Task: estimate the ML-r²SCAN, from the Fermi surface result for monoclinic intermetallic BaNa$_{2}$LaZn [Cm].
Answer: ⟨ω$_{p}$⟩ 1.90 eV

Q: What does ML-DFT (r2SCAN) give for tetragonal SrMgAgSi$_{2}$ (strontium magnesium silver silicide) [I$\bar{4}$m2]?
A: The plasma frequency is 4.31 eV.